Formula  Functional  Result
cubic Ar (100)/tetragonal Ba₂CaWO₆ (001) stack  ML-r2SCAN+rVV10 with HSE06 band edges  valence band offset of Ar with respect to Ba₂CaWO₆ -5.02 eV
monoclinic Sr₂B₂O₅ (100)/tetragonal RbAgO (101) stack  ML-r2SCAN+rVV10 with HSE06 band edges  valence band offset of Sr₂B₂O₅ with respect to RbAgO -1.20 eV